Learned estimates of DFT results for known or invented materials (not calculations)

[ML-HSE] MgGa2Se4 (I-42m): estimated band gap including spin-orbit coupling = 2.05 eV
[ML-HSE] Ga2Pd3S6 (P-3m1): estimated band gap including spin-orbit coupling = 1.72 eV
[ML-r2SCAN+rVV10] Rb2In2P2Se6 (C2/m): estimated band gap including spin-orbit coupling = 1.60 eV
[ML-HSE] C4H10HgP6OSe2 (P2/c): estimated band gap including spin-orbit coupling = 3.06 eV